Learned estimates of DFT results:

1. Ga2YRhNi2Ti2 (P-4m2): ML-r2SCAN meta-GGA elastic tensor component C44 69 GPa
2. La3GeHfS7 (P63): ML-r2SCAN meta-GGA elastic tensor component C44 33 GPa